Learned estimates of DFT results for materials that may not exist:

When LaSc2Pt (Cmcm) is calculated with ML-DFT-r2SCAN, the bulk modulus B is 62 GPa.